Q: What does ML-r2SCAN+rVV10 shifted to the HSE06 gap give for cesium cadmium triiodide (CsCdI<sub>3</sub>) (Cmcm)?
A: The birefringence in the long-wavelength limit is 0.03.